Bi₂Te₃ (R-3c, #167) by ML-r2SCAN shifted to the HSE06 gap + spin-orbit coupling → index of refraction for c-polarized light (589 nm) 4.69
CuSr₂F₆ (P4₂/mnm, #136) by ML-r2SCAN+U → DOS effective mass md* of the conduction band 24.4 mₑ
ReTcBi₂C₂O₁₄ (P-1, #2) by ML-r2SCAN+rVV10 → cohesive energy 5.26 eV per atom
Sr₇Zr(GaO₃)₆ (P1, #1), temperature: 300 K by ML-DFT-r2SCAN → phonon frequency at which cumulative κ_lat reaches 90% of the total 211 cm^-1
Ra₆Ba₇H₂₆ (C2/m, #12) by ML-DFT-r2SCAN → ρ_calc 4.91 g cm⁻³
YZrMn₄Au₂ (C2/m, #12) by ML-DFT-r2SCAN → reflectance dip wavelength 476 nm
YCuP₂ (Fmm2, #42) by ML-DFT-r2SCAN → spectral reflectance R(λ) at 650 nm 44.0 %
CsRb₈Cu₈Ag₃Cl₂₈ (I4/mmm, #139) by ML-r2SCAN+rVV10 → real part of the relative permittivity at 633 nm 1.0